According to ML-r2SCAN with HSE06 band edges, a FePt/Ge(001) Schottky contact (remark: this method failed a lab check) has an electron barrier of 0.62 eV.